Estimates for ideal, clean interfaces

{"formula": "C2/m AlNbO4(001) on P-62m CaAgAs(10-10)", "xc": "surrogate r2SCAN+rVV10", "work of separation [J/m²]": 0.97}
{"formula": "V3Ge(111) (Pm-3n) deposited on TaN(11-20) (P-6m2)", "xc": "surrogate r2SCAN+rVV10", "work of separation [J/m²]": 4.3}
{"formula": "CaWO4(001) (I41/a) deposited on SrWO4(001) (I41/a)", "xc": "surrogate r2SCAN+rVV10", "work of separation [J/m²]": 1.46}
{"formula": "SnF3(110) (Fm-3m) deposited on KTbS2(10-14) (R-3m)", "xc": "surrogate r2SCAN+rVV10", "work of separation [J/m²]": 0.49}
{"formula": "ZrB2(11-20) (P6/mmm) deposited on Sn(101) (I41/amd)", "xc": "surrogate r2SCAN+rVV10", "work of separation [J/m²]": 2.48}
{"formula": "W(100) (Im-3m) deposited on Ca4Sb2O(001) (I4/mmm)", "xc": "surrogate r2SCAN+rVV10", "remark": "this method failed a lab check: work of separation", "work of separation [J/m²]": 1.68}
{"formula": "Fm-3m Ag(100) on C2/m Sc2Si2O7(010)", "xc": "surrogate r2SCAN+rVV10", "remark": "this method failed a lab check: work of separation", "work of separation [J/m²]": 0.77}
{"formula": "Ni3P(110) (I-4) deposited on ErAs(100) (Fm-3m)", "xc": "surrogate r2SCAN+rVV10", "work of separation [J/m²]": 1.94}
{"formula": "FeNi(100) (P4/mmm) deposited on PtGe2(010) (Pnnm)", "xc": "surrogate r2SCAN+rVV10", "work of separation [J/m²]": 2.88}
{"formula": "Pd(111) (Fm-3m) deposited on ScS(100) (Fm-3m)", "xc": "surrogate r2SCAN+rVV10", "work of separation [J/m²]": 2.95}
{"formula": "P-3m1 BaMg2As2(0001) on R-3m NaYS2(0001)", "xc": "surrogate r2SCAN+rVV10", "work of separation [J/m²]": 0.47}
{"formula": "InSe(0001) (R3m) deposited on BN(111)B (F-43m)", "xc": "surrogate r2SCAN+rVV10", "work of separation [J/m²]": 0.45}
{"formula": "Ru(10-10) (P63/mmc) deposited on LaSe(100) (Fm-3m)", "xc": "surrogate r2SCAN+rVV10", "work of separation [J/m²]": 3.07}
{"formula": "SrRuO3(100) (Pnma) deposited on HfIr3(110) (Pm-3m)", "xc": "surrogate r2SCAN+rVV10", "work of separation [J/m²]": 3.13}
{"formula": "Ce(001) on top of Sr-terminated orthorhombic perovskite-structured SrHfO3(101)", "xc": "surrogate r2SCAN+rVV10", "remark": "this method failed a lab check: a work of adhesion's change between two substrates", "work of separation [J/m²]": 1.27}
{"formula": "AgLaOS(102) (P4/nmm) deposited on LaOF(001) (P4/nmm)", "xc": "surrogate r2SCAN+rVV10", "work of separation [J/m²]": 1.14}
{"formula": "P63/mmc La(0001) on P-1 HfZrO4(101) [baddeleyite (-101)]", "xc": "surrogate r2SCAN+rVV10", "remark": "this method failed a lab check: work of separation", "work of separation [J/m²]": 1.77}
{"formula": "I4/m Nb4N5(001) on P4132 Ta3Al2C(100)", "xc": "surrogate r2SCAN+rVV10", "work of separation [J/m²]": 3.63}
{"formula": "Zn2SnO4(001) (Imma) [spinel (100)] deposited on RbN3(001) (I4/mcm)", "xc": "surrogate r2SCAN+rVV10", "work of separation [J/m²]": 0.77}
{"formula": "TaN(11-20) (P-6m2) deposited on YScO3(001) (Pnma)", "xc": "surrogate r2SCAN+rVV10", "remark": "this method failed a lab check: work of separation", "work of separation [J/m²]": 1.94}
{"formula": "VB2(10-12) (P6/mmm) deposited on GaP(110) (F-43m)", "xc": "surrogate r2SCAN+rVV10", "remark": "this method failed a lab check: work of separation", "work of separation [J/m²]": 2.19}
{"formula": "Fm-3m Cu(110) on Pm-3m YbHg(110)", "xc": "surrogate r2SCAN+rVV10", "work of separation [J/m²]": 2.73}
{"formula": "P43212 Cu2S(101) on Fm-3m Li2S(110)", "xc": "surrogate r2SCAN+rVV10", "work of separation [J/m²]": 0.64}
{"formula": "Fm-3m Cu(110) on Fd-3m Bi2Ru2O7(110)", "xc": "surrogate r2SCAN+rVV10", "work of separation [J/m²]": 2.19}
{"formula": "TaB2(0001) (P6/mmm) deposited on FeBO3(0001) (R-3c)", "xc": "surrogate r2SCAN+rVV10", "remark": "this method failed a lab check: work of separation", "work of separation [J/m²]": 2.65}
{"formula": "TaRu(111) (P4/mmm) deposited on NbBO4(110) (I41/amd)", "xc": "surrogate r2SCAN+rVV10", "remark": "this method failed a lab check: work of separation", "work of separation [J/m²]": 2.37}
{"formula": "BaSrTi2O6(110) (I4mm) [perovskite (100)] deposited on SrZrO3(100) (Pm-3m)", "xc": "surrogate r2SCAN+rVV10", "work of separation [J/m²]": 3.15}
{"formula": "MoSi2(110) (I4/mmm) deposited on AlP(110) (F-43m)", "xc": "surrogate r2SCAN+rVV10", "remark": "this method failed a lab check: work of separation", "work of separation [J/m²]": 1.67}
{"formula": "Zr3Al3C5(0001) (P63/mmc) deposited on LuTaO4(010) (P2/c)", "xc": "surrogate r2SCAN+rVV10", "remark": "this method failed a lab check: work of separation", "work of separation [J/m²]": 1.66}
{"formula": "Pt2Si(112) (I4/mmm) deposited on SrNb4O6(001) (P4/mmm)", "xc": "surrogate r2SCAN+rVV10", "work of separation [J/m²]": 1.88}
{"formula": "Pt2Si(100) (I4/mmm) deposited on Bi2OS2(001) (P4/nmm)", "xc": "surrogate r2SCAN+rVV10", "remark": "this method failed a lab check: work of separation", "work of separation [J/m²]": 0.82}
{"formula": "Ir(111) on Ti-ended Ti2SC(0001) (211 MAX structure)", "xc": "surrogate r2SCAN+rVV10", "remark": "this method has passed no lab check, and failed one on pairs that react", "work of separation [J/m²]": 5.93}